At the ML-r²SCAN level, the (001) surface of InGa2Ge2 [I4/mmm] shows a scalar surface stress ½ Tr f (positive if tensile) of 0.62 N/m.
According to ML-r²SCAN+U, the (40$\bar{1}$) surface of NiSrSi$_2$O$_6$ [C2/c] has a scalar surface stress ½ Tr f (positive if tensile) of 0.78 N/m.